About these data: all values are estimated by a machine-learned model of the named method and are neither calculated nor measured. Some random noise has been added.

The separation energy per unit area (after relaxation, impurity kept on the side that minimizes the energy) obtained with ML-predicted r2SCAN+rVV10 for the potassium(110)/yttrium hexaboride (111) interface after the addition of 2.50 ML of N (remark: this method has passed no lab check, and failed one on pairs that react) is about 1.7 J/m2.
Density functional theory with ML-predicted HSE06 puts the attachment energy (one extra neutral interstitial joining a neutral cluster, positive if bound) for diamond-cubic germanium containing an extra Ni atom between lattice sites attached to a complex of one vacancy and two As on adjoining lattice sites at 3.1 eV.
For the Bi_O-Cu_Ge complex in rutile germanium dioxide, the ML-predicted HSE06 binding energy (positive if they attract) (between neutral defects) is about 4.9 eV.
For the pair dissociation energy (energy needed to split the neutral pair into isolated neutral defects) for the Ag_W substitutional defect and substitutional N on the S site in adjacent positions in the single-layer tungsten disulfide lattice, the ML-predicted HSE06 value is about 0.44 eV.
This section concerns Se at the O position next to Si at the Hf position in monoclinic hafnium dioxide (#14), whose E$_b$ (neutral pair from neutral constituents, energy cost of separating the pair) in ML-predicted HSE06 is 1.90 eV.
Applied to a film of bismuth(0001) on ruthenium diboride (110) with 2.57 ML of H at the interface (remark: not checked against measurements), ML-predicted r2SCAN gives the relaxed interfacial work of separation as 0.06 J/m2.
Using ML-predicted r2SCAN, we find that the segregation energy per atom (most stable interface position minus a position inside the semiconductor) for one Sc atom in an interstitial position at the interface that silicon(001) forms with tin (white tin) (remark: an idealized interface) is -1.80 eV.
Density functional theory with ML-predicted r2SCAN puts the segregation energy (dopant energy at the best interface site minus that inside the semiconductor) for the Ru_i defect sitting between the strontium monogermanide (relaxed from COD 2311053) film and the silicon(110) surface (remark: an idealized interface) at -2.0 eV.
In the case of the defect in diamond cubic Si (Fd-3m) made by adding Sc at an interstitial site to the vacancy-dopant cluster B3V, the interstitial detachment energy (cost of moving the added interstitial far from the cluster, all species neutral) from ML-predicted HSE06 is 4.1 eV.
Modelling the F_i defect at an interface site in the vanadium digermanide/silicon(001) stack (remark: an idealized interface) with ML-predicted r2SCAN, one finds that the segregation energy (final minus initial energy as the dopant leaves the semiconductor interior for the best interface site) is about -1.5 eV.
The table lists the ML-predicted HSE06 binding energy of the complex (neutral defects, positive = bound) for the Cu–Fe complex (Cu_Ge–Fe_Ge) in Ge (germanium) as 0.5 eV.
For a system consisting of Ga incorporated on the Zr sublattice complexed with vanadium incorporated on the Zr sublattice in baddeleyite (ZrO2), the ML-predicted HSE06 pairing energy (energy cost of separating the pair) for neutral defects is 4.25 eV.
For copper(111) deposited over O at an areal density of 2.6 nm^-2 on ruthenium dioxide (110) (remark: not checked against measurements), the interfacial work of separation at the ML-predicted r2SCAN level of theory is 1.1 J/m2.
